{"compound": "KNaC2", "space_group": "Pnma", "system": "at 300 K", "method": "ML-DFT-r2SCAN", "isotopically pure lattice thermal conductivity [W/m·K]": 2.0}
{"compound": "Co-Y-Hf glass (9 at.% Y and 6 at.% Hf, balance Co)", "method": "ML-DFT-r2SCAN", "remark": "a learned potential made the glass; the modulus is about 15% above a fully relaxed glass's", "E [GPa]": 126}
{"compound": "Cs2Ru(NO)F5·2H2O", "space_group": "P21/c", "system": "Cs migration by the vacancy mechanism, charge: 1, path: the easiest", "method": "ML-r2SCAN on a learned potential's paths", "migration energy ΔE_m [eV]": 0.6}
{"compound": "strontium ruthenium oxide Sr5Ru2O10", "space_group": "C222_1", "method": "ML-DFT-HSE06", "predicted energy gap [eV]": 2.5}
{"compound": "barium ruthenium oxide Ba2Ru2O5", "space_group": "Cmmm", "method": "ML-DFT-HSE06", "predicted energy gap [eV]": 0.0}
{"compound": "Sr3As2S2O4", "space_group": "R3", "system": "Si at the As position", "method": "ML-r2SCAN with HSE06 band edges", "remark": "further charges may be stable", "E(-/0) - E_VBM [eV]": 2.0}
{"compound": "Y5Zn15CoCu6Ir2", "space_group": "Pm", "method": "ML-DFT-r2SCAN", "formation energy [eV per atom]": -0.3}
{"compound": "strontium palladium antimonide Sr2PdSb2", "space_group": "C2/m", "method": "ML-r2SCAN+rVV10", "predicted energy gap [eV]": 0.0}
{"compound": "CaLaPtGa", "space_group": "Pmmn", "method": "ML-DFT-r2SCAN", "formation energy [eV per atom]": -0.9}
{"compound": "monolayer h-BN on Ti2CCl2", "method": "ML-r2SCAN+rVV10", "work of adhesion W_adh for rigid separation [J m⁻²]": 0.3}
{"compound": "BaLaZrNpO9", "space_group": "P-31c", "method": "ML-DFT-r2SCAN", "shear modulus μ [GPa]": 29}
{"compound": "Al-Hg compound AlHg2", "space_group": "I-4m2", "method": "ML-DFT-r2SCAN", "predicted energy gap [eV]": 0.0}
{"compound": "In0.1875Al0.75Ga0.0625As/InGaAs (In fraction 0.5625) heterostructure on a (001) GaP substrate", "method": "ML-HSE06+SOC", "remark": "this method failed a lab check", "barrier height for holes going from In0.1875Al0.75Ga0.0625As to In0.5625Ga0.4375As [eV]": -0.5}
{"compound": "Ta-Ni glass (16 at.% Ni, balance Ta, ρ = 2.401 g/cm³)", "method": "ML-r2SCAN+rVV10", "remark": "a learned potential made the glass", "E [GPa]": 158}
{"compound": "Mg-Al compound Mg18Al11", "space_group": "Cm", "method": "ML-DFT-r2SCAN", "free-carrier plasma frequency [eV]": 4.1}
{"compound": "single-layer SnSe supported on ZrSiS", "method": "ML-r2SCAN+rVV10 with HSE06 band edges", "remark": "this method failed a lab check", "E_c − E_F at the interface [eV]": 1.3}
{"compound": "yttrium chromium antimonide Y6CrSb2", "space_group": "P-62m", "method": "ML-r2SCAN+rVV10", "free-carrier plasma frequency [eV]": 1.5}
{"compound": "Rb6PdGe2S8", "space_group": "P-1", "system": "vacant S site, in the growth that favours it most", "method": "ML-r2SCAN+rVV10 with HSE06 band edges", "remark": "further charges may be stable", "midgap formation energy [eV]": 0.9}
{"compound": "Na2PbUF8", "space_group": "P21/m", "method": "ML-r2SCAN+U", "remark": "without LO-TO splitting", "highest Γ-point phonon frequency [1/cm]": 473}
{"compound": "Na-Ca-Pd-Al compound NaCaPd8Al2", "space_group": "P4/nmm", "system": "(1 0 1) face", "method": "ML-r2SCAN+rVV10", "WF [eV]": 3.9}
{"compound": "SiGe (Ge fraction 0.78125)/SiSn (Sn fraction 0.03125) heterostructure on a (110) Si0.5Ge0.5 substrate", "method": "ML-HSE06+SOC", "remark": "this method failed a lab check", "barrier height for electrons going from Si0.21875Ge0.78125 to Si0.96875Sn0.03125 [eV]": -0.4}
{"compound": "Sr-Au-Bi compound Sr2Au8Bi", "space_group": "C2/m", "method": "ML-DFT-r2SCAN", "free-carrier plasma frequency [eV]": 3.9}
{"compound": "Ba3Sb2S8", "space_group": "P2_1/c", "method": "ML-r2SCAN+rVV10", "electron band mass [mₑ]": 0.8}
{"compound": "palladium silicide PdSi", "space_group": "Pnma", "system": "(0 1 1) face", "method": "ML-RPBE", "nitrogen adsorption energy calculated with the RPBE functional [eV]": 0.4}